# Learned estimates of DFT results

| formula | space group | case | functional | result |
|---|---|---|---|---|
| V2Ni3Pd10 | P4/mmm | - | ML-r2SCAN | g(E_F) 0.9 per eV per atom |
| Hf3BeGa2Si22N36 | P-1 | - | ML-r2SCAN | predicted derivative of the band gap with respect to ln V -1.7 eV |
| CH3O7GdS | P43 | - | ML-r²SCAN+rVV10 | Poisson's ratio σ 0.27 |
| In2Pm4O9 | P-3c1 | neutral oxygen monovacancy (V_O), O-rich chemical potentials | ML-r2SCAN | formation energy before relaxation 6 eV |